Estimates for ideal, clean interfaces

- NiSi$_2$(111) deposited on MgAg(110): ML-predicted r²SCAN+rVV10 interfacial work of separation 2.04 J/m^2